A fitted model's guesses for materials that may not exist:

[ML-r²SCAN] Pd₂Ga₂CaBa (No. 123): average interband ε₂ between 800 and 2500 nm = 27.0
[ML-r²SCAN] MgIrLa₂ (No. 38): average interband ε₂ between 800 and 2500 nm = 42.1
[ML-r²SCAN] InIr₃La₂Si₄ (No. 115): average interband ε₂ between 800 and 2500 nm = 31.8
[ML-r²SCAN] Ir₃Mg₂Ge₅ (No. 217): average interband ε₂ between 800 and 2500 nm = 15.1
[ML-r²SCAN] Si₄AuZn₃ (No. 123): average interband ε₂ between 800 and 2500 nm = 34.7
[ML-r²SCAN] ordered Ba₀.₂₅Sr₀.₇₅Al₂ (No. 156): average interband ε₂ between 800 and 2500 nm = 42.4
[ML-r²SCAN] AuGe₄In (No. 12): average interband ε₂ between 800 and 2500 nm = 29.6
[ML-r²SCAN] Sn₃TaIn₃ (No. 65): average interband ε₂ between 800 and 2500 nm = 61.6
[ML-r²SCAN] YNiPd6 (P4/mmm): average interband ε₂ between 800 and 2500 nm = 40.9
[ML-r²SCAN] PdCr₆Zr₂HfN₆ (No. 225): average interband ε₂ between 800 and 2500 nm = 27.4
[ML-r²SCAN] CuNiCoGe₂ (No. 156): average interband ε₂ between 800 and 2500 nm = 30.8
[ML-r²SCAN] RhInMg₃ (No. 11): average interband ε₂ between 800 and 2500 nm = 38.3
[ML-r²SCAN] V6Cu3GeSb2 (P63/mmc): average interband ε₂ between 800 and 2500 nm = 32.7
[ML-r²SCAN] Sn₃AgSr₃ (No. 12): average interband ε₂ between 800 and 2500 nm = 11.0
[ML-r²SCAN] Ag₅In₂Mg₅ (No. 12): average interband ε₂ between 800 and 2500 nm = 48.3
[ML-r²SCAN] Sn₃Cu₄ScCa₂ (No. 115): average interband ε₂ between 800 and 2500 nm = 27.2
[ML-r²SCAN] GaPd₆O₅ (No. 65): average interband ε₂ between 800 and 2500 nm = 10.9
[ML-r2SCAN+rVV10] ordered Ba₀.₅Ca₀.₅As (No. 225): average interband ε₂ between 800 and 2500 nm = 5.1
[ML-r²SCAN] Ir₈Ge (No. 139): average interband ε₂ between 800 and 2500 nm = 81.4
[ML-r²SCAN] Hf₂GeSb (No. 194): average interband ε₂ between 800 and 2500 nm = 13.8
[ML-r²SCAN] Au₁₄Pd₂Sn₁₄Nb₂₁Eu₅ (No. 25): average interband ε₂ between 800 and 2500 nm = 29.2
[ML-r²SCAN] FeY₆P₂ (No. 189): average interband ε₂ between 800 and 2500 nm = 29.4
[ML-r²SCAN] AuBaGe (No. 194): average interband ε₂ between 800 and 2500 nm = 14.7
[ML-r2SCAN+rVV10] La₃Ba₆P₂Se₂I₆ (No. 187): average interband ε₂ between 800 and 2500 nm = 5.0